Machine-learning estimates, not calculations

crystal & symmetry & system & method & remark & result \\
\hline
alpha-Al2O3 & - & Al on the O sublattice and Cu at an interstitial site side by side & ML-HSE06 & shallow levels aren't counted & E_C − ε(+6/+4) 6.22 eV \\
InGaZnO4 & P2/m & single Zn interstitial directly beside the V_Ga defect, an ordered alloy & ML-predicted HSE06 & shallow levels aren't counted & CBM-referenced depth of ε(+1/0) 1.93 eV \\
wurtzite AlN & P63mc & La on Al's site next to interstitial Cr & ML-predicted HSE06 & shallow levels aren't counted & charge transition level (+3/+2) below the conduction band minimum 5.02 eV \\
monoclinic HfO2 & - & interstitial Cu atom as a nearest neighbour of the Be_i defect & ML-HSE06 & shallow levels aren't counted & depth of the +4/+3 level below the CBM 3.92 eV \\
m-ZrO2 & - & complex of iodine substituting for oxygen and titanium substituting for zirconium & estimated HSE06 & shallow levels aren't counted & depth of the +1/0 level below the CBM 1.73 eV \\
litharge-type SnO & - & complex of the Li interstitial and the Mo_Sn substitutional defect at nearest-neighbour separation & ML-HSE06 & shallow levels aren't counted & ε(+2/+1) measured down from the conduction band edge 0.4 eV \\
h-BN & - & complex of C at a B site and an In_B substitution & ML-predicted HSE06 & shallow levels aren't counted & charge transition level (+1/0) below the conduction band minimum 1.87 eV \\
hexagonal La2O3 & - & complex of substitutional Al on the La site and one Si atom in place of a host La atom at nearest-neighbour separation & ML-HSE06 & shallow levels aren't counted & energy of the +1/-1 transition below the conduction band bottom 0.66 eV \\
rhombohedral LaAlO3 & R-3c & one Ca atom in place of a host La atom in the first coordination shell of a single C interstitial & ML-predicted HSE06 & shallow levels aren't counted & 0/-1 transition level relative to the CBM (downward) 2.05 eV \\
Si-I & - & Au substituting for Si and Sc substituting for Si side by side & ML-HSE06 & shallow levels aren't counted & 0/-1 level below the conduction band minimum 0.34 eV \\
beta-Si3N4 & - & one K atom in an interstitial position in the first coordination shell of O at an interstitial site & ML-HSE06 & shallow levels aren't counted & CBM-referenced depth of ε(+1/-1) 4.01 eV \\
β-Ga2O3 & - & substitutional Ge on the Ga site adjacent to one F atom in an interstitial position & ML-predicted HSE06 & shallow levels aren't counted & E_C − ε(+2/+1) 3.97 eV \\